Machine-learning estimates, not calculations

ML-predicted r²SCAN+rVV10 predicts that Ta (110) on top of RbO (011) (remark: this method failed a lab check: work of separation) has an ideal work of separation (W<sub>sep</sub>) of 0.44 J m-2.

ML-predicted r²SCAN+rVV10 predicts that NbIr<sub>3</sub> (111) on top of GdGaO<sub>3</sub> (110) (remark: this method failed a lab check: work of separation) has an ideal work of separation (W<sub>sep</sub>) of 2.31 J m-2.

ML-predicted r²SCAN+rVV10 predicts that ZrC (100) on top of ZnSb<sub>2</sub>O<sub>6</sub> (100) (remark: this method failed a lab check: work of separation) has an ideal work of separation (W<sub>sep</sub>) of 2.15 J m-2.

ML-predicted r²SCAN+rVV10 gives Fm-3m Ag(110) on P41212 SiO2(100) (remark: this method failed a lab check: work of separation) an ideal work of separation (W<sub>sep</sub>) of 1.61 J m-2.